Dy3Ag3Al8 in Immm, (103) surface | ML-r2SCAN meta-GGA | work function: 3.98 eV
Y0.5Bi0.5InO3/YInO3 on KTaO3(001) | an ML model of a dielectric-dependent hybrid with spin–orbit coupling (remark: this method failed a lab check) | hole barrier from the first layer into the second: 0.77 eV
monolayer α-In2Se3 (octahedral In down) on Zn(0001) | ML-r²SCAN+rVV10 with HSE06 band edges (remark: this method failed a lab check) | electron barrier: -0.52 eV
Mg9Al4V8Ir12 in Cm | ML-r2SCAN meta-GGA | energy of formation: -0.58 eV/atom
Ba4HfZr3Cd4Sn4O24 in P21/c, (010) surface | ML-r2SCAN meta-GGA | surface energy: 1.25 J/m2
In0.625Ga0.375As/In0.6875Al0.3125As on In0.875Al0.125As(110) | ML-HSE06 with spin–orbit coupling (remark: this method failed a lab check) | hole barrier from the first layer into the second: 0.18 eV
Cs2RbNiF6 in Fm-3m | ML-r2SCAN meta-GGA | energy of formation: -2.65 eV/atom
YAs contact on GaN(0001) | ML-r2SCAN meta-GGA | interface energy: 1.43 J/m²
In0.6875Al0.3125As/In0.3125Ga0.6875As0.25P0.75 on InAs(001) | ML-HSE06 with spin–orbit coupling (remark: this method failed a lab check) | hole barrier from the first layer into the second: -0.18 eV
SrHfO3/NaSbO3 heterojunction, strained to LaAlO3 (001) | an ML model of a dielectric-dependent hybrid with spin–orbit coupling (remark: this method failed a lab check) | electron barrier from the first layer into the second: -2.98 eV
K0.5Ag0.5TaO3/LaAl0.5Y0.5O3 heterojunction, strained to KTaO3 (001) | an ML model of a dielectric-dependent hybrid with spin–orbit coupling (remark: this method failed a lab check) | electron barrier from the first layer into the second: 2.93 eV
Nb3Al/HfO2 | ML-r2SCAN meta-GGA (remark: a learned potential made the glass; this method failed a lab check) | effective work function: 3.70 eV